Learned estimates of DFT results for possibly hypothetical materials (not calculations).

ML-r²SCAN+rVV10 run on LaBi3O4I4 in Cmc2_1, No. 36 finished: hole mass = 1.26 m_e
ML-r²SCAN+rVV10, averaged at 300 K run on Ga3Mo2S7 in P4/mmm, No. 123 finished: mean hole mass = 1.72 mₑ
ML-r²SCAN+rVV10 run on Tl2FeO3 in Cmcm, No. 63 finished: hole mass = 1.60 m_e
ML-r²SCAN+U+rVV10 run on CuGa2Cl8 in P2_1/c, No. 14 finished: hole mass = 12.2 m_e
ML-r²SCAN+rVV10 run on RbBiGeS4 in I4/m, No. 87 finished: hole mass = 1.46 m_e
ML-r²SCAN+U run on La3Al2NbO9 in Immm, No. 71 finished: hole mass = 3.06 m_e
ML-r²SCAN+rVV10 run on Ba5CaSe6 in C2/m, No. 12 finished: hole mass = 0.86 m_e
ML-DFT (r2SCAN) run on BiHf7Zr8O32 in Cmm2, No. 35 finished: hole mass = 4.2 m_e
ML-r²SCAN+rVV10 run on NaLiIn7PSe10 in F-43m, No. 216 finished: hole mass = 1.39 m_e
ML-DFT (r2SCAN) run on NdLa3S6 in P2_1/m, No. 11 finished: hole mass = 0.97 m_e
ML-r²SCAN+rVV10 run on LiLuTe2 in P3m1 finished: hole mass = 0.55 m_e
ML-r²SCAN+rVV10 run on K2AgAsCl6 in R-3, No. 148 finished: hole mass = 0.54 m_e
ML-DFT (r2SCAN) run on CsBeInF6 in P21/m finished: hole mass = 14.8 m_e
ML-r²SCAN+U run on CaCrP2O7 in P2_1/c, No. 14 finished: hole mass = 27.9 m_e
ML-r²SCAN+rVV10 run on Cs12K6TlGaSb8 in P6_3/mmc, No. 194 finished: hole mass = 2.24 m_e
ML-r²SCAN+rVV10 run on Fr3K2Si3H11 in P1, No. 1 finished: hole mass = 2.13 m_e
ML-DFT (r2SCAN) run on MgSiS3 in I-42m, No. 121 finished: hole mass = 2.12 m_e
ML-r²SCAN+U run on SrNi4O8 in R-3m finished: hole mass = 3.4 m_e
ML-r²SCAN+U run on Sr2TaWO6 in Fm-3m finished: hole mass = 1.33 m_e
ML-r²SCAN+U run on Mn3TiV2(PS4)6 in P1 finished: hole mass = 7.0 m_e
ML-HSE06 with spin-orbit coupling where it matters, averaged at 300 K, over all directions run on Pb2Cd3O5 in Immm, No. 71 finished: mean hole mass in HSE06 = 0.69 mₑ
an ML model of a calculation of effective masses (r²SCAN on HSE06's structure, without spin-orbit coupling) run on PbMgY4S8 in F-43m, No. 216 finished: mean hole mass = 0.99 mₑ
ML-DFT (r2SCAN) run on Zn3Hg3H10Cl2 in P-1, No. 2 finished: hole mass = 1.31 m_e
ML-DFT (r2SCAN) run on RbKCd3O4 in Cm finished: hole mass = 2.66 m_e
ML-r²SCAN+rVV10 run on C6H6ClCuSrO4 in P2_1/c, No. 14 finished: hole mass = 14.5 m_e
ML-DFT (r2SCAN) run on CsHB2P2O9 in P2_1/c, No. 14 finished: hole mass = 15.9 m_e
ML-DFT (r2SCAN) run on EuTlSi2O7 in C2, No. 5 finished: hole mass = 4.9 m_e
ML-r²SCAN+U+rVV10 run on InCaBrCl6 in Pmma, No. 51 finished: hole mass = 5.2 m_e
ML-HSE06+SOC run on AuFeHgSnS4 in I-4, No. 82 finished: hole mass = 1.44 m_e
ML-r²SCAN+rVV10 run on C9H6CrO3 in P2_1/m, No. 11 finished: hole mass = 21.9 m_e
ML-DFT (r2SCAN) run on Na3Sc2CrTe6 in P2/m, No. 10 finished: hole mass = 0.47 m_e
ML-DFT (r2SCAN) run on TaNbO5 in P-4m2, No. 115 finished: hole mass = 2.37 m_e